Estimates, from a fitted model

Table. ML-estimated band gap [eV].
Sn0.24Ca0.76Se = 1.8
K₃Fe₀.₉V₀.₁O₃ = 2.0
AgHg₂BiS₄ = 1.4
AlBr₃Cl₆ = 2.6
Ag₂SrGeS₃.₉₇Te₀.₀₃ = 1.8
CaH₄C₆BrO₂ = 3.5
Cs₀.₉₉Rb₀.₀₁EuBr₃ = 2.9
In₂Ag₂Se₃Bi₂Cl₈ = 2.0
La₀.₆₄Bi₁.₃₆Se₃ = 0.49
Ba2CdSeO6 = 3.1
SrCr2WO7 = 2.0
RbGd₂Ag₃Se₅ = 1.7
Cu₅Bi(PS₃)₄ = 1.8
I4̄2m Tl₀.₅₉Cu₂.₃₆SbSe₄ = 0.55
In₀.₂Ga₀.₈P = 2.2
R3̄m NaYb₀.₉Rh₀.₁S₂ = 2.1